Rough figures, taken from calculations and perturbed at random.

When the aluminum arsenide–GaSb0.1875As0.8125 heterointerface, pseudomorphic on In0.625Ga0.375P(001) is treated with approximate HSE06 + SOC, the conduction band lineup (GaAs0.8125Sb0.1875 measured from AlAs) is -0.18 eV.
In this work, the ε(+4/+2) − Ev for a Si–Sn defect pair (Si_Zn–Sn_Zn) in zincite (ZnO) (remark: Si_Zn–Sn_Zn(+4) may not be converged) at the approximate r²SCAN level is about 1.0 eV.
The approximate r²SCAN work of separation with slabs frozen at the interface geometry for Ru3Cr on amorphous SiO2 (remark: a learned potential made the glass) is about 1.23 J m⁻².
For an O–O defect pair (O_i–O_i) in beta-Si3N4 (No. 176) (remark: O_i–O_i(-4) may not be converged; O_i–O_i can rearrange into a lower defect), the approximate HSE metastable Ec − ε(-3/-4) is about 2.90 eV.
Within approximate r²SCAN, the ε(-1/-2) − Ev for a La–W defect pair (La_Hf–W_Hf) in HfZrO4 (No. 7, modeled as an ordered alloy) comes to about 4.50 eV.
When a Σ9(114) grain boundary in W with B in hole 1 is treated with approximate r²SCAN, the segregation energy per point defect is about -4.06 eV.
